formula  space group  case  theory  formation energy E_f [eV]
triclinic RuY3O6  P-1  neutral Ru vacancy, Ru-rich  ML-r²SCAN  1.42
tetragonal Ir4ScGe2  P4_2/mnm  neutral Ge vacancy, Ge-rich  ML-r²SCAN  2.50
monoclinic MoNbAlO7  P2_1/c  neutral O vacancy, O-rich  ML-r²SCAN  3.84
monoclinic NaNb3O8 (sodium triniobate)  P2_1/c  neutral Nb vacancy, Nb-rich  ML-r²SCAN  13.73
orthorhombic PaSr2P3  Immm  neutral Sr vacancy, Sr-rich  ML-r2SCAN+rVV10  5.54
monoclinic SnIn6Ag2  C2/m  neutral In vacancy, In-rich  ML-r²SCAN  0.32
rhombohedral WY6O12  R-3  neutral W vacancy, W-rich  ML-r²SCAN  16.05
tetragonal Sn6Mo4Ca  I-42m  neutral Mo vacancy, Mo-rich  ML-r²SCAN  1.19